Values estimated by a neural network for possibly hypothetical materials (not first-principles results):

With ML-r²SCAN, we obtain for Ti5TaFe4 (P4/mmm) a B/G ratio of 1.9.

With ML-r2SCAN and HSE06, we obtain for Sr2BiAlS5 (Cmc21) an energy-harvesting figure of merit FOM_max of 0.9 GPa.

Calculations on Sc2Ni2Ga3 (C2/m) with ML-r²SCAN yield a solar absorptance of an opaque sample of 43 %.

With ML-r2SCAN + spin-orbit coupling, we obtain for As3Mg2Sb3O14 (P2/m) an energy separation of the spin-split conduction bands of 0 meV.

Calculations on AgP2 (Cmce) with ML-r²SCAN yield a hole effective mass along the c axis of 0.5 m0.

With ML-r²SCAN, we obtain for the (131) surface of YUB8 (Cmmm) a scalar surface stress ½ Tr f (positive if tensile) of 1.5 N/m.

Calculations on TlI (Pm-3m) (at a temperature of 300 K) with ML-r2SCAN+rVV10 yield a volumetric specific heat at constant volume of 1.2 MJ/(m³ K).

Calculations on a Mg dopant on a Ga site (Mg_Ga) in ordered GaSb0.125P0.875 (F-43m) (at the defect's most favorable μ limit) with ML-r2SCAN with HSE06 band edges (remark: further charges may be stable) yield an E_f(q = 0, E_F = E_VBM) of 1.1 eV.